# Properties predicted by machine learning for known or invented materials (not first-principles results)

ordered Mg0.5Zn0.5S (P-1), temperature: 300
functional: ML-r2SCAN+rVV10
isotope-pure κ_ph at T = 300 K, averaged over directions (BTE, r2SCAN): 7.6 W/m-K

YI3 (R-3c)
functional: ML-DFT-r2SCAN
isotope-pure κ_ph at T = 300 K, averaged over directions (BTE, r2SCAN): 0.78 W/m-K

Mg2 O3 Zn1 (P-3m1), temperature: 300
functional: ML-DFT-r2SCAN
isotope-pure κ_ph at T = 300 K, averaged over directions (BTE, r2SCAN): 13.0 W/m-K

Ag1 Co1 O4 Rb2 (Amm2), temperature: 300 K
functional: ML-r2SCAN+U
isotopically pure κ_ph: 2.42 W/m-K

Ag2ZnSnTe4 (I-4), temperature: 300
functional: ML-DFT-r2SCAN
isotope-pure κ_ph at T = 300 K, averaged over directions (BTE, r2SCAN): 1.68 W/m-K

Ba2ScTaO6 (R-3m), at 300 K
functional: ML-DFT-r2SCAN
isotopically pure κ_ph: 3.2 W/m-K

GeOsTe (P21/m), temperature: 300
functional: ML-r2SCAN+rVV10
isotope-pure κ_ph at T = 300 K, averaged over directions (BTE, r2SCAN): 17.0 W/m-K

YBe3As3 (R-3), at 300 K
functional: ML-r2SCAN+rVV10
isotopically pure κ_ph: 11.2 W/m-K